Q: What does ML-DFT-r2SCAN give for BaLaIn [Pnma]?
A: The density of states at the Fermi level is 0.125 per eV per atom.

Task: estimate the ML-DFT-r2SCAN result for ZnCu16Ga2 [R3m, #160].
Answer: density of states at the Fermi level 0.301 per eV per atom